compound & space group & system & functional & electron work function [eV] \\
\hline
La3Ge2Zn2 & C2/m & (001) surface & ML-r2SCAN & 2.92 \\
Tb4AlAu3CN3(001) slab & Pma2 & - & ML-r2SCAN & 3.94 \\